A fitted model's guesses for possibly hypothetical materials:

formula & space group & method & result \\
\hline
B5HO7 & P21/c & ML-r²SCAN+rVV10 & hole DOS mass m_dh 9.5 m₀ \\
WMnZn intermetallic & I4mm & ML-DFT (r2SCAN) & cohesive energy including spin-orbit coupling 3.94 eV atom⁻¹ \\
Ta4ZrW4 & I4/mmm & ML-DFT (r2SCAN) & Debye temperature 265 K \\
Y2ScNiMo2Al3 & Amm2 & ML-DFT (r2SCAN) & cohesive energy E_c 4.69 eV atom⁻¹ \\
Mn4Co3 & C2221 & ML-DFT (r2SCAN) & transport spin polarization 46 % \\
ErGaSb2 & P4/nmm & ML-DFT (r2SCAN) & imaginary dielectric function ε_2 (interband only) at 0.75 eV 27.5 \\
Na3Mn2F7 & P6322 & ML-r²SCAN+U & universal anisotropic index 0.157 \\
Al4 Ba5 Hf2 Zn4 Zr5 & P4mm & ML-DFT (r2SCAN) & maximum plasma frequency 2.64 eV \\
Sr2Au6Rh3 & R-3c & ML-DFT (r2SCAN) & luminous transmittance T_lum for a 10 nm thin film 26.7 % \\
TiNiCu intermetallic & Pmc2₁ & ML-DFT (r2SCAN) & imaginary dielectric function ε_2 (interband only) at 5 eV 8.7 \\
Cr1 F1 Ho1 O4 & P2₁/c & ML-DFT (r2SCAN) & hole Fröhlich coupling constant 6.3 \\
Ca2 O3 S4 Sr3 & Pbam & ML-DFT (r2SCAN) & phonon free energy at 200 K 24.4 meV per atom \\